Estimated by a model fitted to DFT

Within ML-estimated r2SCAN+rVV10, cubic Ag(111)/orthorhombic SiSe2(110) (remark: this method failed a lab check: work of separation) is found to have a work of separation of 0.39 J/m².